- Sn₂Au₂La (space group P2₁/m): ML-r2SCAN longitudinal elastic wave velocity (vl) 3.34 km/s
- Ta₂YSe₂O₄ (space group R3m): ML-r²SCAN+rVV10 longitudinal elastic wave velocity (vl) 4.20 km/s
- Mn3Ni2P3 (space group Cmcm): ML-r2SCAN longitudinal elastic wave velocity (vl) 5.89 km/s
- NASICON-type SrZr₄P₆O₂₄: ML-r2SCAN longitudinal elastic wave velocity (vl) 6.14 km/s
- Ga₂Mn₃Mg₂ (space group P1̄): ML-r2SCAN longitudinal elastic wave velocity (vl) 4.72 km/s
- Li2RuF6 (space group P42/mnm): ML-r2SCAN longitudinal elastic wave velocity (vl) 5.00 km/s
- NbCrSe₅ (space group P2₁/m): ML-r²SCAN+rVV10 longitudinal elastic wave velocity (vl) 3.53 km/s
- In₂Sr (space group P6₃/mmc): ML-r2SCAN longitudinal elastic wave velocity (vl) 3.71 km/s
- Pd₄BaAs₃ (space group P4/mmm): ML-r2SCAN longitudinal elastic wave velocity (vl) 3.81 km/s
- GaAsS4 (space group I41md): ML-r2SCAN longitudinal elastic wave velocity (vl) 4.06 km/s
- Li2Pd(SO4)2 (space group P-1): ML-r2SCAN longitudinal elastic wave velocity (vl) 4.17 km/s
- La₁₂Sb₄N₃Se (space group Im3̄m): ML-r²SCAN+rVV10 longitudinal elastic wave velocity (vl) 4.19 km/s
- Na2WO3(SO3) (space group P213): ML-r2SCAN longitudinal elastic wave velocity (vl) 4.06 km/s
- Ni₂La₂O (space group Immm): ML-r2SCAN longitudinal elastic wave velocity (vl) 4.06 km/s
- ZnAg₂Y₃ (space group P1̄): ML-r2SCAN longitudinal elastic wave velocity (vl) 4.04 km/s
- Ca₂Mg₂As₂O (space group I4/mmm): ML-r²SCAN+rVV10 longitudinal elastic wave velocity (vl) 6.36 km/s
- Y₁₅ErO₂₄ (space group P4₁): ML-r2SCAN longitudinal elastic wave velocity (vl) 6.74 km/s
- Rh₄ZrCa₃ (space group P4/mmm): ML-r2SCAN longitudinal elastic wave velocity (vl) 4.65 km/s
- Co₂CaB₂ (space group I4/mmm): ML-r2SCAN longitudinal elastic wave velocity (vl) 6.87 km/s
- Ga₄CdZnSe₈ (space group I4̄): ML-r²SCAN+rVV10 longitudinal elastic wave velocity (vl) 3.79 km/s
- LiBO (space group I4/mmm): ML-r2SCAN longitudinal elastic wave velocity (vl) 8.89 km/s
- TiCoBPdRu₂ (space group Cm): ML-r2SCAN longitudinal elastic wave velocity (vl) 6.25 km/s
- TaCu9Ga2 (space group P4/mmm): ML-r2SCAN longitudinal elastic wave velocity (vl) 4.80 km/s
- YbCoGa5 (space group P4/mmm): ML-r2SCAN longitudinal elastic wave velocity (vl) 4.60 km/s